Compound  Space group  Case  Method  Result
rhombohedral Ba3In(LaO3)3  R-3  Ba and In on each other's sites, charge: 0  ML-r2SCAN meta-GGA  antisite pair formation energy (nearby sites) 1.67 eV
orthorhombic Ca3ZrP3  Imm2  -  ML-HSE06 hybrid DFT  predicted band gap 0.00 eV